Estimates, from a fitted model

Columns: ML-estimated bulk modulus K [GPa]; ML-estimated thermal conductivity [W/(m K)]
CoClF = 41, 3.44
LaCu3 = 71, 19.3
BaCe0.8Y0.2O2.925 (Pnma) = 100, 2.38
Sr5Re3BrO15 = 61, 1.48
RbO0.98N0.02H = 20, 1.29
ZnIF (P4/nmm) = 23, 1.69
Si0.9Ge0.1O2 = 45, 4.06
Cu0.86P0.14 = 130, 37.7